Values estimated by a neural network (not calculations)

We ran ML-r2SCAN on Co3IrSi4 (R3m, rhombohedral) and found that its modulus of elasticity in shear is 95 GPa.